Estimates, from a fitted model

# ML-estimated lattice parameter a [angstroms]; ML-estimated thermal conductivity λ [W/(m K)]
Im-3 Sb6RuRh: 9.34 2.80
Rb2CeCl6 (P-3m1, No. 164): 7.52 1.05
Sb2PdPt (P63/mmc, No. 194): 4.136 27.0
Fm-3m Cs2HfBr6: 10.66 0.54
La3ScO (Pm-3m, No. 221): 4.891 19.7
Gd0.25La1.75Ni7 (P63/mmc, No. 194): 5.450 11.8
ScBiSe (P213, No. 198): 4.489 9.6
F-43m LuSbF: 4.291 19.6
Ag0.87Cu0.13I (F-43m, No. 216): 7.50 0.239
Fm-3m Cs2NaAuI6: 11.05 0.376
R-3 Li3Sr0.5Ca0.5MnN3: 5.884 3.46
YInIr6 (P4/mmm, No. 123): 4.499 13.9
P3121 Ga0.4Al0.6VO4: 6.60 3.33
Ag3Se4Cl (P-43m, No. 215): 7.60 0.329
Ca0.4Y0.6F2.34 (Fm-3m, No. 225): 6.36 5.8
Pm-3m SiCu: 3.383 65
P-62m GdSiPd: 6.72 9.0
Mo0.948Al0.1908As0.7632Si1.098 (P6222, No. 180): 5.060 7.3
LaSI (P4/nmm, No. 129): 4.825 1.08
SrCd4 (P63/mmc, No. 194): 6.64 27.7
Cr0.02Cu0.42Bi1.98Se3 (R-3m, No. 166): 4.787 0.69
Rb2Zn(SeO3)2 (R-3m, No. 166): 5.681 1.12
Fe2Mn (P63/mmc, No. 194): 3.956 17.2
Co0.23Cu0.77Fe2O4 (Fd-3m, No. 227): 8.40 5.6